Compound	Space group	Method	Direct absorption onset at α = 10 μm⁻¹ [eV]
C$_{3}$P$_{2}$O$_{8}$	C2/c	ML-r²SCAN shifted to the HSE06 gap	6.63
C8H12BrN3O	P1	ML-r²SCAN+rVV10 shifted to the HSE06 gap	4.84
WMgRbF$_{6}$	C2/c	ML-r²SCAN+U shifted to the HSE06 gap	7.88
RuTi$_{7}$Si$_{8}$O$_{28}$	P1	ML-r²SCAN shifted to the HSE06 gap	2.33
CsBiCl4	C2/c	ML-r²SCAN+rVV10 shifted to the HSE06 gap	4.76
FeMnLi$_{2}$Ge$_{4}$O$_{12}$	R3m	ML-r²SCAN shifted to the HSE06 gap	4.38
KHgF3	P63mc	ML-r²SCAN shifted to the HSE06 gap	5.24
AsPCl$_{10}$	Pbcm	ML-r²SCAN+rVV10 shifted to the HSE06 gap	4.03